Machine-learning estimates, not calculations

Task: estimate the estimated HSE06 hybrid DFT result for C incorporated on the N sublattice complexed with Sn incorporated on the Al sublattice (C$_{\mathrm{N}}$–Sn$_{\mathrm{Al}}$) in aluminium nitride (AlN) (remark: shallow levels aren't counted).
Answer: charge-state transition level (+/0) referenced to the VBM 0.91 eV

Q: What does ML-HSE06 hybrid DFT give for Mn on Hf's site next to a vacancy of Hf in monoclinic HfO2 (P21/c) (remark: shallow levels aren't counted)?
A: The charge-state transition level (-/2-) referenced to the VBM is 2.09 eV.

Q: What does ML-HSE06 hybrid DFT give for Mo on In's site next to interstitial K in zinc-blende InP (F-43m) (remark: shallow levels aren't counted)?
A: The charge-state transition level (3+/2+) referenced to the VBM is 0.12 eV.

Q: What does surrogate HSE06 hybrid DFT give for Be incorporated on the Al sublattice complexed with Hf incorporated on the Al sublattice (Be$_{\mathrm{Al}}$–Hf$_{\mathrm{Al}}$) in alpha-aluminum(III) oxide (remark: shallow levels aren't counted)?
A: The charge-state transition level (0/-) referenced to the VBM is 7.21 eV.

Q: What does estimated HSE06 hybrid DFT give for Ba incorporated on the Zr sublattice complexed with Zn incorporated on the Zr sublattice (Ba$_{\mathrm{Zr}}$–Zn$_{\mathrm{Zr}}$) in monoclinic zirconium(IV) oxide (P2$_{1}$/c) (remark: shallow levels aren't counted)?
A: The charge-state transition level (0/2-) referenced to the VBM is 1.23 eV.

Q: What does surrogate HSE06 hybrid DFT give for Li incorporated on the Si sublattice complexed with Li incorporated on the Si sublattice (Li$_{\mathrm{Si}}$–Li$_{\mathrm{Si}}$) in quartz (silicon(IV) oxide) (P3$_{2}$21) (remark: shallow levels aren't counted)?
A: The charge-state transition level (4-/5-) referenced to the VBM is 5.37 eV.

Task: estimate the surrogate HSE06 hybrid DFT result for O on Si's site next to interstitial Mn in 4H-SiC (P63mc) (remark: shallow levels aren't counted).
Answer: charge-state transition level (3+/2+) referenced to the VBM 0.46 eV

Task: estimate the ML-estimated HSE06 hybrid DFT result for Na on Y's site next to interstitial Be in cubic Y2O3 (Ia-3) (remark: shallow levels aren't counted).
Answer: charge-state transition level (2+/+) referenced to the VBM 0.31 eV

Q: What does ML-estimated HSE06 hybrid DFT give for a substitutional Ca atom complexed with a substitutional Sn atom (Ca$_{\mathrm{Si}}$–Sn$_{\mathrm{Si}}$) in elemental silicon (Si) (remark: shallow levels aren't counted)?
A: The charge-state transition level (-/2-) referenced to the VBM is 1.11 eV.

Task: estimate the ML-estimated HSE06 hybrid DFT result for an O vacancy complexed with N at an interstitial site (V$_{\mathrm{O}}$–N$_{\mathrm{i}}$) in β-gallium sesquioxide (C2/m) (remark: shallow levels aren't counted).
Answer: charge-state transition level (3+/+) referenced to the VBM 1.16 eV